Rough figures, taken from calculations and perturbed at random.

For the Ge/Si(001) heterostructure with an interfacial Ge or Si atom replaced by P (areal density 1.69 × 10¹⁴ cm⁻²), we find the approximate HSE06 E_seg (from bulk Ge) to be about -0.3 eV.
With exchange and correlation described by approximate HSE06, the interfacial segregation energy relative to bulk GaAs for N substituting for As at the Al0.25Ga0.75As/GaAs(001) heterointerface (areal density 1.56 × 10¹⁴ cm⁻²) is about -0.37 eV.
For a system consisting of B in place of Al or Ga at the interface of Al0.25Ga0.75N on GaN(0001) (2.85×10¹⁴ per cm²), the approximate HSE06 interfacial segregation energy relative to bulk GaN is -0.1 eV.
Approximate HSE06 predicts the E_seg (from bulk Si) for the Si/Si0.75Ge0.25(001) heterostructure with Pb replacing an interfacial Ge or Si atom (areal density 1.66 × 10¹⁴ cm⁻²) (remark: the alloy is an ordered stand-in) to be about -0.14 eV.
